Machine-learning estimates, not calculations

- hexagonal GaN, Hf substituting for Ga and C at a site normally held by N side by side: ML-predicted HSE06 fixed-charge binding energy for C_N(-1) + Hf_Ga(+1) → C_N–Hf_Ga(0) 0.5 eV
- polar orthorhombic HfO2, fluorine atom occupying an oxygen site beside barium replacing a hafnium atom: ML-predicted HSE06 (remark: shallow levels aren't counted) +1/-1 thermodynamic level (from VBM) 1.33 eV